Surrogate-model predictions:

ML-r2SCAN+rVV10 run on Sr3CaSn8S12 [Aea2] finished: electron effective mass m* = 0.3 m₀
ML-r2SCAN run on KNaBa7Al12O24Te [Pm] finished: electron effective mass m* = 0.5 m₀
ML-r2SCAN+rVV10 run on RaAu₂NbS₄ [I222] finished: electron effective mass m* = 1.1 m₀
ML-r2SCAN+rVV10 run on FrNpS₂ [P6₃/mmc] finished: electron effective mass m* = 0.5 m₀
ML-r2SCAN run on Si₂B₂O₇ [C2] finished: electron effective mass m* = 0.6 m₀
ML-r2SCAN+rVV10 run on Fr₂PuBr₂Cl₄ [C2/m] finished: electron effective mass m* = 20 m₀
ML-r2SCAN run on CsBO2N3 [P21/c] finished: electron effective mass m* = 19 m₀
ML-r2SCAN+U+rVV10 run on Na₅CrBr₈ [Cmmm] finished: electron effective mass m* = 11 m₀
ML-r2SCAN run on La₇BiAl₈O₂₄ [Pm3̄m] finished: electron effective mass m* = 0.8 m₀
ML-r2SCAN run on ordered AgBiTe₀.₅Se₁.₅ [C2] finished: electron effective mass m* = 0.22 m₀
ML-r2SCAN run on PrSn₃AsO₁₀ [P2₁/c] finished: electron effective mass m* = 0.3 m₀
ML-r2SCAN run on β-BiTaO₄ finished: electron effective mass m* = 1.4 m₀
ML-r2SCAN run on GdLa₂O₄Br [P4/mmm] finished: electron effective mass m* = 0.8 m₀
ML-r2SCAN run on AgBiOS [Pca2₁] finished: electron effective mass m* = 0.4 m₀
ML-r2SCAN run on NaP₃ [I4/mcm] finished: electron effective mass m* = 0.8 m₀
ML-r2SCAN+rVV10 run on Th(SO₄)(WO₃) [P2₁/c] finished: electron effective mass m* = 6 m₀
ML-r2SCAN+U+rVV10 run on MnFeH2OsBr7 [P1] finished: electron effective mass m* = 11 m₀
ML-r2SCAN+rVV10 run on C22H18CoB2O10 [P-1] finished: electron effective mass m* = 8 m₀
ML-r2SCAN+rVV10 run on Na₄GaGe₂S₈ [P1̄] finished: electron effective mass m* = 2.7 m₀
ML-r2SCAN+U run on Cu₃Al₂CrO₆ [C2/m] finished: electron effective mass m* = 1.4 m₀
ML-r2SCAN+rVV10 run on CuRe₂O₈ [P1̄] finished: electron effective mass m* = 21 m₀
ML-r2SCAN run on K2MgH4 [Pnma] finished: electron effective mass m* = 0.9 m₀
ML-r2SCAN run on Ag₂CdSiTe₃S [Cc] finished: electron effective mass m* = 0.15 m₀
ML-r2SCAN+rVV10 run on Sn₂SeBrCl [C2/m] finished: electron effective mass m* = 0.3 m₀